According to ML-r2SCAN, EuDy₂O₄ (europium dysprosium oxide) in Pnma has a mean electron mass of 0.80 electron masses.

According to ML-r²SCAN+rVV10, NaB₃H₈ in Pmn2₁ has a mean electron mass of 1.20 electron masses.

According to ML-r²SCAN+rVV10, RuNiON₅H₁₂F₇ in Pc has a mean electron mass of 16.7 electron masses.

According to ML-r²SCAN+rVV10, Ta₂Ti₂GeW₂Se₁₁O₆ in P-1 has a mean electron mass of 1.04 electron masses.

According to ML-HSE06 with spin-orbit coupling where it matters, over all directions, Tl2Pt2O7 in Fd-3m has a mean electron mass of 0.43 electron masses.

According to ML-r2SCAN, Cu₂InRuO₆ (copper indium ruthenium oxide) in P-1 has a mean electron mass of 2.67 electron masses.

At the ML-r²SCAN+rVV10 level, Cs₆H₂ClF₃ in C2/m shows a mean electron mass of 0.81 electron masses.

According to ML-r²SCAN+rVV10, GeS2 in C2/m has a mean electron mass of 0.50 electron masses.